Values estimated by a neural network for possibly hypothetical materials (not first-principles results).

Compound, Space group, System, Functional, Filled surface states above valence top [eV]
FeTa3O9, #11, (10-2) surface plane, ML-r²SCAN, 0.8
CaCu2S2, Pnma, (101) surface, ML-r²SCAN, 0.31
TmSbO4, #141, (101) surface plane, ML-r²SCAN, 0.32
NdAsO4, #152, (10-10) surface plane, ML-r²SCAN, 0.43